Surrogate-model predictions

Within ML-HSE06, the La_Al-Cl_i complex in θ-Al2O3 (space group C2/m) (remark: shallow levels aren't counted) is found to have a transition level above valence band (+1/0) of 2.41 eV.